Task: estimate the ML-HSE06 result for BiSrTe₂F (P4/nmm).
Answer: estimated band gap 0.70 eV

Q: What does ML-HSE06 give for Ge₁₉H₁₅NOSe₂ (P2₁)?
A: The estimated band gap is 1.66 eV.

Task: estimate the ML-HSE06 result for AuRb₂F₆ (C2/m).
Answer: estimated band gap 2.57 eV

Q: What does ML-HSE06 give for Sm4Cr3MoO16 (I4122) (remark: 4f levels left out)?
A: The estimated band gap is 1.91 eV.

Task: estimate the ML-HSE06 result for AuSO₄ (P-1).
Answer: estimated band gap 1.82 eV

Task: estimate the ML-G0W0 with spin-orbit coupling result for Nb₄Sb₃IrO₁₆ (Cmcm).
Answer: estimated band gap 2.24 eV

Task: estimate the ML-HSE06 result for Mg3Mo3P2S6O11 (P-1).
Answer: estimated band gap 2.18 eV

Q: What does ML-HSE06 give for Ga₈Zn₆PbSe₂₀ (Pnna)?
A: The estimated band gap is 1.42 eV.

Task: estimate the ML-HSE06 result for Sc(TeO3)F (P21/m).
Answer: estimated band gap 4.62 eV

Task: estimate the ML-HSE06 result for Ti₂H₆N₄S (P-1).
Answer: estimated band gap 2.55 eV

Q: What does ML-HSE06 give for Ca₂ReO₈As (C2)?
A: The estimated band gap is 4.31 eV.

Q: What does ML-GW (G₀W₀@r²SCAN) give for Ba₂BN₂Br (R-3m)?
A: The estimated band gap is 4.18 eV.

Task: estimate the ML-HSE06 result for RbTaNb2O8 (Cmcm).
Answer: estimated band gap 4.25 eV

Task: estimate the ML-HSE06 result for InCaCsBr₆ (P312).
Answer: estimated band gap 4.13 eV

Q: What does ML-HSE06 give for Be5Zn6Hg4Te15 (Cc)?
A: The estimated band gap is 1.96 eV.

Task: estimate the ML-HSE06 result for TiSnO₄ (Cccm).
Answer: estimated band gap 3.51 eV